Learned estimates of DFT results for possibly hypothetical materials (not calculations):

compound & space group & case & theory & remark & result \\
\hline
IrCu6InMn3Sc & P2_1/m & - & ML-r²SCAN & - & estimated band-gap energy 0.0 eV \\
Pd3Sn on InP(110) & - & - & ML-r²SCAN & - & interfacial energy per unit area (γ_int) 0.4 J m-2 \\
ScSnS3 & C2/m & (010) surface & an ML model of the study of adsorption in HSE06 (starting from r²SCAN+rVV10's structures) & - & HSE06-calculated oxygen adsorption energy ΔE_O 1.1 eV \\
barium ruthenate (BaRuO3) & Pnma & paired Ru-on-Ba and Ba-on-Ru antisites, charge: 0 & ML-r²SCAN & - & formation energy of a close antisite pair 5.5 eV \\
AlGe2 & I4/mmm & - & ML-PBEsol with spin–orbit coupling & - & electron-phonon resistivity at 300 K 13 micro-ohm cm \\
mercury(II) orthoborate (Hg3(BO3)2) & R-3c & - & ML-HSE & - & ε_∞ 3.6 \\
junction between In0.375Ga0.625As0.25P0.75 and Hg0.125Zn0.875S0.0625Se0.9375, coherently strained to (001)-oriented GaAs & - & - & ML-HSE06 with spin–orbit coupling & this method failed a lab check & conduction band lineup (Hg0.125Zn0.875S0.0625Se0.9375 measured from In0.375Ga0.625As0.25P0.75) -0.2 eV \\
amorphous Si36Se64 & - & - & ML-r²SCAN+rVV10 & a learned potential made the glass & Young modulus 14 GPa \\
Ir2V3Nb3 & Fm-3m & - & ML-r²SCAN & - & shear elastic modulus 115 GPa \\
Pt2LaPa7 & C2/m & - & ML-r²SCAN & - & incompressibility 95 GPa \\
junction between ZnxCd1−xSe (x = 0.5) and Al0.75Ga0.25As0.0625Sb0.9375, coherently strained to (001)-oriented InP & - & - & ML-HSE06 with spin–orbit coupling & this method failed a lab check & valence band lineup (Zn0.5Cd0.5Se measured from Al0.75Ga0.25As0.0625Sb0.9375) -1.5 eV \\
Mo2TaHfC3 & Fmm2 & - & ML-r²SCAN & - & electron-phonon resistivity at 300 K 40 micro-ohm cm \\